Neural-network predictions for known or invented materials:

Within ML-r2SCAN+rVV10, amorphous La₁₇As₁₉Sb₁₃Se₅₁ (at.%) (remark: a learned potential made the glass) is found to have an energy of formation ΔE_f of -0.69 eV per atom.

Within ML-r2SCAN+rVV10, amorphous (Ta₂O₅)₀.₂₉(SiO₂)₀.₄₂₆(BaO)₀.₂₈₄ (remark: a learned potential made the glass) is found to have an energy of formation ΔE_f of -3.12 eV per atom.